Crystal  Symmetry  Theory  Remark  Predicted absorption threshold measured from the band-gap energy [eV]
C10H18CaF2N2O4  P21/c  ML-r2SCAN+rVV10 shifted to the HSE06 gap  -  0.086
CsBiCdTe3  Cmcm  ML-r2SCAN shifted to the HSE06 gap with spin–orbit coupling  -  0.155
Ca18Ta2VTe4Se17  Cm  ML-r2SCAN+rVV10 shifted to the HSE06 gap  -  0.223
Li2Cu2ZrTe4  C222  ML-r2SCAN+rVV10 shifted to the HSE06 gap  -  0.603
K2HfW3O12  R-3m  ML-r2SCAN shifted to the HSE06 gap  -  0.241
NaDyP4O12  P21/c  ML-r2SCAN shifted to the HSE06 gap  4f levels left out  0.591
Zn4Sb2Te3  Ccce  ML-r2SCAN+rVV10 shifted to the HSE06 gap  -  0.360
Fr2PdH6  Fm-3m  ML-r2SCAN shifted to the HSE06 gap  -  0.053
Rb2TiHF7  P21/m  ML-r2SCAN shifted to the HSE06 gap  -  0.045
CsKCuAs  P21/m  ML-r2SCAN+rVV10 shifted to the HSE06 gap  -  0.305
KSrScSi2O7  P21/c  ML-r2SCAN shifted to the HSE06 gap  -  0.287
Al17CrO21  R3  ML-r2SCAN+U shifted to the HSE06 gap  -  0.309
CdPtO2(OH)2  C2/c  ML-r2SCAN+rVV10 shifted to the HSE06 gap  -  0.537
CuCr(PO4)2  P21/m  ML-r2SCAN shifted to the HSE06 gap  -  0.052
MgCdHfTe4  I-4  ML-r2SCAN+rVV10 shifted to the HSE06 gap  -  0.318
Si3H5AgN2O  P21/c  ML-r2SCAN+rVV10 shifted to the HSE06 gap  -  0.455